According to ML-r2SCAN+rVV10, TlH in Pmmm has an effective mass of a hole (m*_h) of 0.32 m_e.
According to ML-r2SCAN+rVV10 with HSE06 band edges, Sb2Te3(0001) contacted by Sr2Nb5O9(001) (remark: this method failed a lab check) has an E_c − E_F at the interface of -0.4 eV.
According to ML-r2SCAN, the Os/ZnS(110) interface has an interfacial energy γ of 2.4 J m-2.
According to ML-r2SCAN, LaMnAgSi2 in I-4m2 has a modulus of rigidity (G) of 61 GPa.
At the ML-r2SCAN+rVV10 level, amorphous Zr71Hf29 oxynitride with 50% N (remark: a learned potential made the glass) shows a per-atom formation energy of -2.6 eV/atom.
According to ML-r2SCAN, a (010)-oriented surface of Ra2Y2O5 in Cmce has an ionization potential of 3.4 eV.
According to ML-r2SCAN with HSE06 band edges, As on O's site in MgV2O6 in Pbcn (remark: further charges may be stable) has an E(+/0) - E_VBM of 2.6 eV.
According to ML-HSE06 + spin-orbit coupling, the GaAs/CdMgS (Cd content 25%) heterojunction (substrate: GaAs(001)) (remark: this method failed a lab check) has a conduction band offset (Cd0.25Mg0.75S relative to GaAs) of 0.2 eV.
According to ML-r2SCAN+rVV10 with HSE06 band edges, the SrO(100)/orthorhombic BaTiO3(010) interface has a valence band offset (SrO relative to BaTiO3) of 1.2 eV.
According to ML-r2SCAN+U, Ba3Fe2O9 in C2/c has a predicted band gap of 1.2 eV.
According to ML-HSE06 + spin-orbit coupling, the SiGe (Ge content 87.5%)/AlGaAs (Al content 93.75%) heterojunction (substrate: Si(001)) (remark: this method failed a lab check) has a conduction band offset (Al0.9375Ga0.0625As relative to Si0.125Ge0.875) of -0.2 eV.
According to ML-r2SCAN, Rb8Ge7O18 in R-3m has a modulus of rigidity (G) of 23 GPa.
At the ML-r2SCAN with hybrid band edges level, amorphous Sc0.6Zr0.4O1.7 on monolayer MoS2 (remark: a learned potential made the glass; this method failed a lab check) shows a conduction-band offset ΔE_c (Sc0.6Zr0.4O1.7 minus MoS2) of 2.4 eV.
According to ML-r2SCAN+rVV10, a film of ScAl3N4(010) [wurtzite (11-20)] on TiAl(101) (remark: this method failed a lab check) has an ideal work of separation of 2.5 J m-2.
At the ML-r2SCAN+rVV10 with HSE06 band edges level, Ca3Ti2O7(100) contacted by MgCu2(100) (remark: this method failed a lab check) shows an E_c − E_F at the interface of 0.4 eV.
At the ML-r2SCAN level, a neutral N vacancy in Ta3Nb3Si2Ge4N18 in P-1 (N-rich) shows a defect formation energy of 1.3 eV.
At the ML-r2SCAN level, the (211) surface of TbInSiTeO7 in P23 (remark: 4f levels left out) shows an ionization potential of 6.0 eV.
According to ML-r2SCAN+rVV10, amorphous hafnium tantalum aluminum oxide (Ta/(Hf+Ta+Al) = 0.28, Al/(Hf+Ta+Al) = 0.11) (remark: a learned potential made the glass) has an E of 134 GPa.
According to ML-r2SCAN+rVV10, a (113)-oriented surface of Fr2IF in P4/nmm has an ionization potential of 4.7 eV.
According to ML-HSE06, Rb3NbSe4 in I-43m has a predicted band gap of 2.7 eV.
At the ML-r2SCAN level, amorphous SiMgLaTiON (14.6 at.% Si, 13.8 at.% Mg, 10 at.% La, 3.3 at.% Ti, 44.8 at.% O and 13.4 at.% N) (remark: a learned potential made the glass) shows a predicted band gap E_g including band-tail states of 2.7 eV.
At the ML-r2SCAN+rVV10 level, amorphous Hf63Y37 oxynitride with 71% N (remark: a learned potential made the glass) shows a per-atom formation energy of -2.3 eV/atom.
According to ML-r2SCAN, SnGeAs2 in Ima2 (remark: without LO-TO splitting) has a highest phonon wavenumber at q = 0 (without LO–TO splitting) of 222 1/cm.
At the ML-HSE06 + spin-orbit coupling level, GaAs0.5Sb0.5/Ge on GaP(110) (remark: this method failed a lab check) shows a conduction band offset (Ge relative to GaAs0.5Sb0.5) of 0.1 eV.